Calculated results with some random noise added

approximate HSE06 hybrid DFT gives Sc on Al's site next to Si on Al's site in wurtzite AlN (P63mc) an E(-1/0) - E_VBM of 5.2 eV. approximate HSE06 hybrid DFT gives the Mg–Mo complex (Mg_{In}–Mo_{In}) in bixbyite In2O3 an E_CBM - E(+1/+2) of -0.11 eV. approximate HSE06 hybrid DFT predicts that the Sc–Ta complex (Sc_{Hf}–Ta_{Hf}) in orthorhombic Hf1 O2 (Pca2_1) has an association energy for Sc_{Hf} (q = 0) + Ta_{Hf} (q = +1) ⇌ (Sc_{Hf}-Ta_{Hf}) (q = +1) (positive if bound) of -0.29 eV. approximate HSE06 hybrid DFT gives the Ga–W complex (Ga_{Hf}–W_{Hf}) in monoclinic Hf1 O4 Zr1 (Pc) (long-range-ordered alloy) (remark: a level of Ga_Hf–W_Hf may be missing) an E(0/+1) - E_VBM of 3.59 eV. approximate HSE06 hybrid DFT predicts that the Sc–Be complex (Sc_{Ga}–Be_{i}) in wurtzite GaN has an association energy for p-type limit, EF = Ev (positive if bound) of 0.45 eV. approximate HSE06 hybrid DFT gives the C–C complex (C_{Si}–C_{Si}) in 4H-SiC (P6_3mc) an E(0/+1) - E_VBM of 0.08 eV. approximate r2SCAN meta-GGA predicts that V_{Ca}-mediated Ti_{Ca} diffusion in fluorite-type CaF2 (Fm-3m) (neutral) has a migration barrier in all three dimensions of 1.62 eV. approximate HSE06 hybrid DFT gives the Be–H complex (Be_{B}–H_{i}) in c-BN an E(-2/0) - E_VBM of 4.83 eV. approximate HSE06 hybrid DFT gives the N–vacancy complex (N_{Te}–V_{Zn}) in zinc blende ZnTe (remark: N_Te–v_Zn can rearrange into a lower defect) an association energy for n-type limit, EF = Ec (positive if bound) of -1.25 eV. approximate HSE06 hybrid DFT gives interstitial H next to interstitial H in cubic Sc2O3 (Ia-3) an association energy for neutral pair from neutral constituents (positive if bound) of 3.33 eV. approximate HSE06 hybrid DFT gives the F–H complex (F_{O}–H_{i}) in C-type Y2O3 an association energy for F_{O} (q = +1) + H_{i} (q = -1) ⇌ (F_{O}-H_{i}) (q = 0) (positive if bound) of 0.42 eV. approximate HSE06 hybrid DFT predicts that the Al–vacancy complex (Al_{Ti}–V_{O}) in rutile (TiO2) (remark: sensitive to the host's soft mode) has an E(+1/+2) - E_VBM of 0.35 eV. approximate HSE06 hybrid DFT gives the Al–Ta complex (Al_{Zr}–Ta_{Zr}) in monoclinic ZrO2 (P2_1/c) an association energy for Al_{Zr} (q = 0) + Ta_{Zr} (q = +1) ⇌ (Al_{Zr}-Ta_{Zr}) (q = +1) (positive if bound) of 0.28 eV. approximate HSE06 hybrid DFT gives the Ge–N complex (Ge_{C}–N_{C}) in cubic C (Fd-3m) an association energy for Ge_{C} (q = 0) + N_{C} (q = +1) ⇌ (Ge_{C}-N_{C}) (q = +1) (positive if bound) of 1.1 eV. approximate HSE06 hybrid DFT predicts that an interstitial H atom (H_{i}) in 2H-MoS2 (P6_3/mmc) has an E_CBM - E(-1/0) of 0.05 eV. approximate r2SCAN meta-GGA gives interstitial Sb (Sb_{i}) diffusion in zinc blende GaP (F-43m) (+1 charge state) a migration barrier in all three dimensions of 1.03 eV. approximate HSE06 hybrid DFT gives the B–vacancy complex (B_{Si}–V_{Ge}) in zinc blende SiGe (long-range-ordered alloy) (remark: B_Si–v_Ge(-1) can rearrange into a lower defect; B_Si–v_Ge(-2) can rearrange into a lower defect) an E(-2/-1) - E_VBM of 1.05 eV. approximate HSE06 hybrid DFT predicts that the Ge–N complex (Ge_{Al}–N_{O}) in alpha-Al2O3 has an E(-2/0) - E_VBM of 6.45 eV. approximate HSE06 hybrid DFT predicts that the F–Hf complex (F_{O}–Hf_{Si}) in alpha-quartz SiO2 has an association energy for F_{O} (q = +1) + Hf_{Si} (q = 0) ⇌ (F_{O}-Hf_{Si}) (q = +1) (positive if bound) of 0.59 eV. approximate HSE06 hybrid DFT predicts that Al on Ga's site next to N on O's site in β-Ga2O3 (C2/m) has an association energy for neutral pair from neutral constituents (positive if bound) of -0.24 eV. approximate HSE06 hybrid DFT predicts that Al on Si's site next to B on Si's site in diamond cubic Si (Fd-3m) has an association energy for Al_{Si} (q = -1) + B_{Si} (q = -1) + h⁺ ⇌ (Al_{Si}-B_{Si}) (q = -1) (positive if bound) of 0.36 eV. approximate HSE06 hybrid DFT gives the Al–Y complex (Al_{Ge}–Y_{Ge}) in hexagonal GeO2 (remark: Al_Ge–Y_Ge can rearrange into a lower defect) an E(-1/0) - E_VBM of 2.99 eV. approximate HSE06 hybrid DFT gives Mg on Ga's site next to O on As's site in zinc-blende GaAs (F-43m) an association energy for Mg_{Ga} (q = -1) + O_{As} (q = +1) ⇌ (Mg_{Ga}-O_{As}) (q = 0) (positive if bound) of 1.17 eV.